# Approximate values from a learned model for materials that may not exist

We ran ML-r2SCAN shifted to the HSE06 gap on Tb2MgCo2S6 [I-42d, no. 122] and found that its refractive index n (λ → ∞) is 2.46.
We ran ML-r2SCAN shifted to the HSE06 gap on ThMnC2I2O4 [Imma, no. 74] and found that its refractive index n (λ → ∞) is 1.95.
When FeMoO4 [Cmmm] is calculated with ML-r2SCAN+U shifted to the HSE06 gap, the refractive index n (λ → ∞) is 2.71.
We ran ML-r2SCAN+U shifted to the HSE06 gap on Mg7CoGe4O16 [P-1, no. 2] and found that its refractive index n (λ → ∞) is 1.76.
When Si16H15FN2O4 [P-1, no. 2] is calculated with ML-r2SCAN+rVV10 shifted to the HSE06 gap, the refractive index n (λ → ∞) is 2.04.
We ran ML-r2SCAN shifted to the HSE06 gap on Mn2F5 [C2/m, no. 12] and found that its refractive index n (λ → ∞) is 1.68.
When ordered Rb0.5Li0.5CdP [P-3m1, no. 164] is calculated with ML-r2SCAN+rVV10 shifted to the HSE06 gap, the refractive index n (λ → ∞) is 2.86.
When C4H9CaCl2Sb3O11 [P-1, no. 2] is calculated with ML-r2SCAN+rVV10 shifted to the HSE06 gap, the refractive index n (λ → ∞) is 1.80.
When Ba2LuO5 [P-1] is calculated with ML-r2SCAN+U shifted to the HSE06 gap, the refractive index n (λ → ∞) is 1.86.
When Ag2SnCl4In2 [C2/m, no. 12] is calculated with ML-r2SCAN+rVV10 shifted to the HSE06 gap, the refractive index n (λ → ∞) is 2.52.
We ran ML-r2SCAN+rVV10 shifted to the HSE06 gap on Te9F12CuN2O7 [P-1, no. 2] and found that its refractive index n (λ → ∞) is 1.94.
We ran ML-r2SCAN+U shifted to the HSE06 gap on BiVTaO6 [C2/c, no. 15] and found that its refractive index n (λ → ∞) is 2.30.
We ran ML-r2SCAN+rVV10 shifted to the HSE06 gap on Cs3Cd2SnF9 [P-3m1] and found that its refractive index n (λ → ∞) is 1.67.
When ordered PbIn1.875Ga0.125O5 [Cm, no. 8] is calculated with ML-r2SCAN shifted to the HSE06 gap, the refractive index n (λ → ∞) is 2.15.
We ran ML-r2SCAN shifted to the HSE06 gap on HfNiGe [F-43m, no. 216] and found that its refractive index n (λ → ∞) is 4.19.
When TlInGeCl6 [P312, no. 149] is calculated with ML-r2SCAN+rVV10 shifted to the HSE06 gap, the refractive index n (λ → ∞) is 1.94.
We ran ML-r2SCAN shifted to the HSE06 gap on Nd2Tb4O8(O2) [P-1, no. 2] and found that its refractive index n (λ → ∞) is 1.95.
When B6AsPO6 [Fdd2, no. 43] is calculated with ML-r2SCAN shifted to the HSE06 gap, the refractive index n (λ → ∞) is 1.94.
We ran ML-r2SCAN shifted to the HSE06 gap on La2HfO5 [P-3m1, no. 164] and found that its refractive index n (λ → ∞) is 2.02.
When SiTcS4 [Pm, no. 6] is calculated with ML-r2SCAN+rVV10 shifted to the HSE06 gap, the refractive index n (λ → ∞) is 3.04.
We ran ML-r2SCAN+U+rVV10 shifted to the HSE06 gap on FeIrCl6 [P-31c, no. 163] and found that its refractive index n (λ → ∞) is 2.29.
When CsNaGa2Br8 [R-3] is calculated with ML-r2SCAN+rVV10 shifted to the HSE06 gap, the refractive index n (λ → ∞) is 1.79.
When Ca2GaSbO6 [I4/m, no. 87] is calculated with ML-r2SCAN shifted to the HSE06 gap, the refractive index n (λ → ∞) is 1.91.
We ran ML-r2SCAN shifted to the HSE06 gap on Cu2MgO2 [P21] and found that its refractive index n (λ → ∞) is 2.32.